Estimated by a model fitted to DFT

crystal, symmetry, system, functional, remark, result
rhombohedral LaAlO3, "R-3c, no. 167", C-F pair (C(O)–F(O)), estimated DFT-HSE06, shallow levels aren't counted, (-/0) charge transition level above the VBM 3.2 eV
ZrO2, P42/nmc, "Sb migration by the interstitial mechanism, tetragonal, charge -1", ML-predicted DFT-HSE06, -, migration barrier 1.04 eV
h-BN, -, Br-Li pair (Br(N)–Li(i)), surrogate DFT-HSE06, -, "binding energy E_b (Br(N)²⁺ + Li(i)⁺ ⇌ (Br(N)-Li(i))³⁺, positive means attraction) -1.65 eV"
anatase TiO2, "I4_1/amd, no. 141", "diffusion of Ti-site As via Ti vacancies, charge state -3", ML-predicted DFT-HSE06, -, migration barrier 2.46 eV
HfZrO4, "Pc, no. 7", "Sr-Fe pair (Sr(Hf)–Fe(i)), ordered alloy", ML-DFT-HSE06, shallow levels aren't counted, (2+/3+) charge transition level below the CBM 5.13 eV
ZrSiO4, I41/amd, As on O's site next to Mo on Zr's site, ML-DFT-HSE06, shallow levels aren't counted, (2+/3+) charge transition level above the VBM 1.73 eV
Si, -, B-Pd pair (B(Si)–Pd(Si)), surrogate DFT-HSE06, shallow levels aren't counted, (-/0) charge transition level above the VBM 0.7 eV
CdTe, -, "Br(i) diffusion, charge state +1", estimated DFT-r2SCAN, -, migration barrier 0.61 eV
monoclinic HfO2, -, Se-Li pair (Se(O)–Li(i)), ML-estimated DFT-HSE06, -, "binding energy E_b (Se(O)⁰ + Li(i)⁻ ⇌ (Se(O)-Li(i))⁻, positive means attraction) 0.49 eV"
bulk 2H-WS2, "P6_3/mmc, no. 194", "Te(i) diffusion, charge state 0", ML-DFT-r2SCAN, -, migration barrier 1.16 eV
HfSiO4, I41/amd, Al on Hf's site next to B on Si's site, ML-DFT-HSE06, -, "binding energy E_b (Al(Hf)⁻ + B(Si)⁻ ⇌ (Al(Hf)-B(Si))²⁻, positive means attraction) -0.34 eV"
alpha-quartz SiO2, "P3_221, no. 154", K-K pair (K(i)–K(i)), estimated DFT-HSE06, -, "binding energy E_b (K(i)⁺ + K(i)⁺ ⇌ (K(i)-K(i))²⁺, positive means attraction) -0.95 eV"
Cu2O, Pn-3m, N on O's site next to Si on O's site, ML-predicted DFT-HSE06, shallow levels aren't counted, (-/0) charge transition level above the VBM 0.98 eV
zinc-blende GaAs, F-43m, Br on As's site next to Zn on Ga's site, ML-DFT-HSE06, -, "binding energy E_b (Br(As)⁰ + Zn(Ga)⁻ ⇌ (Br(As)-Zn(Ga))⁻, positive means attraction) 0.39 eV"
GaN, -, Mo-Li pair (Mo(Ga)–Li(i)), ML-DFT-HSE06, shallow levels aren't counted, (3+/4+) charge transition level above the VBM 0.36 eV
α-BeO, -, H-Li pair (H(i)–Li(i)), ML-estimated DFT-HSE06, shallow levels aren't counted, (0/2+) charge transition level above the VBM 4.5 eV
rutile SnO2, -, F-Fe pair (F(O)–Fe(i)), ML-estimated DFT-HSE06, shallow levels aren't counted, (+/2+) charge transition level above the VBM 2.18 eV
garnet Y3Al5O12, "Ia-3d, no. 230", "C(i) diffusion, charge state +4", estimated DFT-r2SCAN, -, migration barrier 1.42 eV
bixbyite In2O3, "Ia-3, no. 206", "Te(i) diffusion, charge state 0", ML-predicted DFT-r2SCAN, -, migration barrier 1.27 eV
C, Fd-3m, Mg on C's site next to Na on C's site, ML-DFT-HSE06, -, "binding energy E_b (Mg(C)²⁻ + Na(C)⁻ ⇌ (Mg(C)-Na(C))³⁻, positive means attraction) 4.8 eV"
4H-SiC, "P6_3mc, no. 186", "diffusion of Si-site N via Si vacancies, charge state -3", ML-predicted DFT-r2SCAN, -, migration barrier 5.3 eV
beta-Ga2O3, -, C-F pair (C(O)–F(i)), surrogate DFT-HSE06, -, "binding energy E_b (C(O)⁴⁺ + F(i)⁰ ⇌ (C(O)-F(i))⁴⁺, positive means attraction) 1.59 eV"
β-Si3N4, P63/m, Al on Si's site next to Br on N's site, ML-predicted DFT-HSE06, -, "binding energy E_b (Al(Si)⁻ + Br(N)²⁻ ⇌ (Al(Si)-Br(N))³⁻, positive means attraction) -0.82 eV"
cubic Y2O3, -, C-O pair (C(O)–O(i)), ML-estimated DFT-HSE06, shallow levels aren't counted, (-/0) charge transition level above the VBM 4.07 eV
2H-MoS2, P63/mmc, Nb on Mo's site next to interstitial Na, estimated DFT-HSE06, -, "binding energy E_b (Nb(Mo)⁻ + Na(i)⁺ ⇌ (Nb(Mo)-Na(i))⁰, positive means attraction) 0.38 eV"
zinc-blende SiGe, -, "Cr-P pair (Cr(Si)–P(Si)), ordered alloy", surrogate DFT-HSE06, -, "binding energy E_b (Cr(Si)⁻ + P(Si)⁺ ⇌ (Cr(Si)-P(Si))⁰, positive means attraction) 0.37 eV"
Ir, -, diffusion of Ir-site Re via Ir vacancies, ML-DFT-r2SCAN, -, migration barrier 2.65 eV
ZnSe, -, Cl-Ti pair (Cl(Se)–Ti(Zn)), estimated DFT-HSE06, shallow levels aren't counted, (+/2+) charge transition level above the VBM 0.95 eV
InP, -, "Au(i) diffusion, charge state -1", estimated DFT-r2SCAN, -, migration barrier 0.75 eV
MgO, -, "Ti(i) diffusion, charge state 0", surrogate DFT-r2SCAN, -, migration barrier 0.72 eV
bixbyite Sc2O3, "Ia-3, no. 206", "Ge(i) diffusion, charge state +2", surrogate DFT-HSE06, -, migration barrier 1.72 eV
InGaZnO4, "P2/m, no. 10", "La-S pair (La(In)–S(O)), ordered alloy", estimated DFT-HSE06, shallow levels aren't counted, (4+/5+) charge transition level above the VBM 0.01 eV